{"compound": "Ir(111) in contact with BaO(001) (rock salt type)", "method": "ML-r²SCAN+rVV10", "remark": "this method failed a lab check", "ideal work of separation [J m-2]": 1.04}
{"compound": "W(110) in contact with CuAlO2(01−12) (delafossite type)", "method": "ML-r²SCAN+rVV10", "remark": "this method failed a lab check", "ideal work of separation [J m-2]": 2.05}
{"compound": "Tl(0001) on CaWO4(001) (scheelite structure)", "method": "ML-r²SCAN+rVV10", "remark": "this method failed a lab check", "ideal work of separation [J m-2]": 0.33}
{"compound": "Pt(111) in contact with Zr-ended Zr2SnC(0001) (211 MAX type)", "method": "ML-r²SCAN+rVV10", "remark": "this method failed a lab check", "ideal work of separation [J m-2]": 5.87}
{"compound": "Ir(001) in contact with W-ended W2B(001) (CuAl2 type)", "method": "ML-r²SCAN+rVV10", "remark": "this method failed a lab check", "ideal work of separation [J m-2]": 6.59}
{"compound": "Zn(0001) in contact with NaTaO3(010) (orthorhombic perovskite type)", "method": "ML-r²SCAN+rVV10", "remark": "this method failed a lab check", "ideal work of separation [J m-2]": 0.52}
{"compound": "Pd(111) in contact with B-ended HfB2(0001) (aluminium diboride type)", "method": "ML-r²SCAN+rVV10", "remark": "this method failed a lab check", "ideal work of separation [J m-2]": 4.65}
{"compound": "Li(110) in contact with Ta2O5(110) (B-type pentoxide type)", "method": "ML-r²SCAN+rVV10", "remark": "this method failed a lab check", "ideal work of separation [J m-2]": 1.86}
{"compound": "Rh(001) on K-ended KMgF3(001) (cubic perovskite structure)", "method": "ML-r²SCAN+rVV10", "remark": "this method failed a lab check", "ideal work of separation [J m-2]": 0.38}
{"compound": "CuAu(101) in contact with ThO2(110) (fluorite type)", "method": "ML-r²SCAN+rVV10", "remark": "this method failed a lab check", "ideal work of separation [J m-2]": 0.93}
{"compound": "Rh(001) in contact with Ta-ended Ta2N(0001) (ε-Fe2N type)", "method": "ML-r²SCAN+rVV10", "remark": "this method failed a lab check", "ideal work of separation [J m-2]": 6.59}
{"compound": "Mg(0001) in contact with SrF2(110) (fluorite type)", "method": "ML-r²SCAN+rVV10", "remark": "this method failed a lab check", "ideal work of separation [J m-2]": 0.44}